Properties predicted by machine learning for real and hypothetical materials (not calculations):

Compound & Space group & System & Theory & Remark & Result \\
\hline
Bi2CoO4 (bismuth cobalt oxide) & C2/m & (20-1) surface & ML-r²SCAN & - & direction-averaged surface stress (tensile positive) 0.3 N/m \\
In0.6875Al0.3125As/InAs0.1875P0.8125 heterojunction (substrate: GaSb(001)) & - & - & ML-HSE06 with spin–orbit coupling & - & predicted bandgap of In0.6875Al0.3125As 0.7 eV \\
Ho2Ga4Si2Pd & P-6m2 & - & ML-r²SCAN & - & density 7.7 g/cc \\
MgB12H12 & R-3 & - & ML-r²SCAN & - & energy difference between the first and second conduction bands 0.2 eV \\
MnScAlTe4 & Imma & - & ML-r²SCAN & - & transverse wave speed cT 2.1 km s⁻¹ \\
FeSn2(100)/SiGe(110) & - & - & ML-r2SCAN+rVV10 & - & interfacial dipole -0.8 eV \\
Ti12Mn12N5 (titanium manganese nitride) & F-43m & - & ML-GGA-PBEsol & - & magnetic polarization J 0.10 T \\
La-Mg-Ir compound LaMgIr & P4/nmm & - & ML-r²SCAN & - & volume 23 Å3/atom \\
Ca5Cr3O12I & P63 & at 300 K & ML-r2SCAN+U & - & lattice thermal conductivity κl in the c direction 1.5 W/m-K \\
NaRuS3 (sodium ruthenium sulfide) & R-3 & - & ML-r²SCAN & - & magnon bandwidth W 125 meV \\
Dy-Co-Tl compound Dy3Co4Tl3 & Cmmm & - & ML-r²SCAN & 4f moments left out & net spin moment 0.32 μ_B/atom \\
SrGe2O2N2 & Pbcn & - & ML-r²SCAN & - & effective hole mass along the crystallographic c axis 2.2 m_0 \\